Neural-network predictions for possibly hypothetical materials (not calculations).

We ran ML-r2SCAN+rVV10 on Pb(111) bonded to CaWO$_4$(112) (remark: this method failed a lab check) and found that its separation work is 0.34 J m-2.
When Sn(100) bonded to CaO(001) is calculated with ML-r2SCAN+rVV10 (remark: this method failed a lab check), the separation work is 0.59 J m-2.
We ran ML-r2SCAN+rVV10 on Hf(0001) bonded to MgTiO$_3$(0001) (remark: this method failed a lab check) and found that its separation work is 2.38 J m-2.
When Nb(110) bonded to C54-type TiSi$_2$(111) is calculated with ML-r2SCAN+rVV10 (remark: this method failed a lab check), the separation work is 3.99 J m-2.
When Cr(110) bonded to BeO(10−10) is calculated with ML-r2SCAN+rVV10 (remark: this method failed a lab check), the separation work is 1.05 J m-2.
We ran ML-r2SCAN+rVV10 on Tl(0001) bonded to Ga-terminated Ti$_2$GaC(0001) (remark: this method failed a lab check) and found that its separation work is 1.28 J m-2.
We ran ML-r2SCAN+rVV10 on Cd(0001) on Ta2C(01−12) (anti-CdI2 structure) (remark: this method failed a lab check) and found that its separation work is 2.52 J m-2.
When Tl(0001) bonded to ScPO$_4$(100) is calculated with ML-r2SCAN+rVV10 (remark: this method failed a lab check), the separation work is 0.39 J m-2.
We ran ML-r2SCAN+rVV10 on Cu$_3$Au(111) bonded to RuB$_2$(110) (remark: this method failed a lab check) and found that its separation work is 3.18 J m-2.
We ran ML-r2SCAN+rVV10 on Sb(0001) on SrMoO4(112) (scheelite structure) (remark: this method failed a lab check) and found that its separation work is 0.33 J m-2.
When Pb(111) on Ti-ended Ti3AlC2(0001) (312 MAX structure) is calculated with ML-r2SCAN+rVV10 (remark: this method failed a lab check), the separation work is 2.74 J m-2.
We ran ML-r2SCAN+rVV10 on Os(0001) bonded to W-terminated WC(0001) (remark: this method failed a lab check) and found that its separation work is 6.24 J m-2.
We ran ML-r2SCAN+rVV10 on Sb(0001) bonded to YAlO$_3$(100) (remark: this method failed a lab check) and found that its separation work is 0.43 J m-2.
When CuZn(110) bonded to CaO(110) is calculated with ML-r2SCAN+rVV10 (remark: this method failed a lab check), the separation work is 1.51 J m-2.
We ran ML-r2SCAN+rVV10 on Re(0001) bonded to VN(110) (remark: this method failed a lab check) and found that its separation work is 4.35 J m-2.
We ran ML-r2SCAN+rVV10 on CoAl(110) bonded to W$_2$C(101) (remark: this method failed a lab check) and found that its separation work is 3.79 J m-2.
We ran ML-r2SCAN+rVV10 on Sc(0001) bonded to Ti-terminated PbTiO$_3$(100) (remark: this method failed a lab check) and found that its separation work is 3.19 J m-2.
When Re(0001) bonded to Ta$_2$C(01−12) is calculated with ML-r2SCAN+rVV10 (remark: this method failed a lab check), the separation work is 4.31 J m-2.
We ran ML-r2SCAN+rVV10 on Os(0001) bonded to SrO(001) (remark: this method failed a lab check) and found that its separation work is 0.96 J m-2.
We ran ML-r2SCAN+rVV10 on Ag(111) bonded to Co-terminated CoSi(111) (remark: this method failed a lab check) and found that its separation work is 2.28 J m-2.
We ran ML-r2SCAN+rVV10 on Sn(100) bonded to OsB$_2$(110) (remark: this method failed a lab check) and found that its separation work is 1.81 J m-2.
When W(110) bonded to corundum-type Ga$_2$O$_3$(01−12) is calculated with ML-r2SCAN+rVV10 (remark: this method failed a lab check), the separation work is 2.49 J m-2.
When Cu(001) on Hf-ended SrHfO3(101) (orthorhombic perovskite structure) is calculated with ML-r2SCAN+rVV10 (remark: this method failed a lab check), the separation work is 1.38 J m-2.
When Pd(111) bonded to Pd$_2$Si(0001) is calculated with ML-r2SCAN+rVV10 (remark: this method failed a lab check), the separation work is 3.45 J m-2.
We ran ML-r2SCAN+rVV10 on NiAl(110) bonded to α-cristobalite-type SiO$_2$(111) (remark: this method failed a lab check) and found that its separation work is 0.66 J m-2.
We ran ML-r2SCAN+rVV10 on W(110) bonded to Ni$_2$Si(210) (remark: this method failed a lab check) and found that its separation work is 4.84 J m-2.
When Pt(111) bonded to OsB$_2$(110) is calculated with ML-r2SCAN+rVV10 (remark: this method failed a lab check), the separation work is 4.14 J m-2.
When Ir(001) bonded to Al-terminated V$_2$AlC(0001) is calculated with ML-r2SCAN+rVV10 (remark: this method failed a lab check), the separation work is 5.54 J m-2.
When Ag(001) on LaPO4(010) (monazite structure) is calculated with ML-r2SCAN+rVV10 (remark: this method failed a lab check), the separation work is 0.51 J m-2.
When Ir(111) on RhSi(001) (FeSi structure) is calculated with ML-r2SCAN+rVV10 (remark: this method failed a lab check), the separation work is 3.99 J m-2.
We ran ML-r2SCAN+rVV10 on Bi(0001) on GaN(10−10) (wurtzite structure) (remark: this method failed a lab check) and found that its separation work is 0.59 J m-2.
We ran ML-r2SCAN+rVV10 on Sr(001) bonded to B-terminated VB$_2$(0001) (remark: this method failed a lab check) and found that its separation work is 2.73 J m-2.